About these data: all values are estimated by a machine-learned model of the named method and are neither calculated nor measured. Some random noise has been added.

ML-estimated HSE06 hybrid DFT predicts the association energy (positive means attraction) for neutral pair from neutral constituents for a vacancy of O next to F on O's site in rhombohedral LaAlO3 (R-3c) to be -0.34 eV.
[ML-estimated HSE06 hybrid DFT] The pair binding energy (neutral defects, > 0 is attractive) for Sb on N's site next to interstitial Zn in wurtzite GaN (P63mc) is 0.7 eV.
The binding energy E_b (neutral pair from neutral constituents, positive means attraction) that ML-estimated HSE06 hybrid DFT assigns to the chlorine–niobium complex (Cl_As–Nb_Ga) in zinc-blende GaAs (No. 216) is 0.4 eV.
If ML-estimated HSE06 hybrid DFT is used for Cr replacing Mo neighboring an interstitial Co atom in molybdenite (MoS<sub>2</sub>) (#194), the resulting pair binding energy for neutral pair from neutral constituents (energy cost of separating the pair) is 1.0 eV.
Note on the (Cr_Si + Cr_i) complex in beta-silicon nitride: association energy (positive if bound) for neutral defects with ML-estimated HSE06 hybrid DFT is 4.5 eV.
Our ML-estimated HSE06 hybrid DFT estimate of the binding energy of the complex (neutral pair from neutral constituents, energy released on pairing) for the (H_O + Ta_i) complex in alpha-alumina (R-3c, no. 167) is 3.44 eV.
The predicted pair binding energy for neutral pair from neutral constituents (> 0 is attractive) for the complex formed by a chlorine-for-arsenic substitution and palladium at an interstitial site in zinc-blende AlAs (F4̄3m, No. 216), using ML-estimated HSE06 hybrid DFT, is 0.86 eV.
Using ML-estimated HSE06 hybrid DFT, we find that the binding energy (positive if they attract) (between neutral defects) for Al on Hf's site next to P on Hf's site in monoclinic HfO2 (P21/c) is 5.95 eV.
Modelling the Y-Li pair (Y_Ti–Li_i) in anatase titanium dioxide (I4_1/amd) with ML-estimated HSE06 hybrid DFT, one finds that the pair binding energy (neutral pair from neutral constituents, > 0 is attractive) is 3.4 eV.
Method: ML-estimated HSE06 hybrid DFT; property: binding energy (positive if they attract) (between neutral defects); structure: the vanadium interstitial neighboring the W interstitial in monoclinic HfO₂; value: 0.4 eV.
In ML-estimated HSE06 hybrid DFT, the pairing energy (isolated defects minus complex) for neutral defects associated with B on W's site next to P on Se's site in 2H-WSe2 (P63/mmc) is 0.0 eV.
For the binding energy (positive if they attract) (between neutral defects) of the Ru_Al–Cl_O center in rhombohedral LaAlO3, ML-estimated HSE06 hybrid DFT yields 1.0 eV.
The predicted E_bind (> 0 is attractive) for neutral defects for the vacancy–palladium complex (V(Al)–Pd(i)) in rhombohedral AlLaO3 (R-3c), using ML-estimated HSE06 hybrid DFT, is about 7.85 eV.
Using ML-estimated HSE06 hybrid DFT, we find that the binding energy (positive if they attract) (between neutral defects) for a selenium substitutional on carbon next to iron in an interstitial position in 4H-SiC is about 0.2 eV.
Within the ML-estimated HSE06 hybrid DFT approximation, the E_b (isolated defects minus complex) for neutral defects for the Cu_{W}-Ag_{W} associate in 2H-tungsten(IV) selenide (P6_3/mmc) takes the value about 0.9 eV.
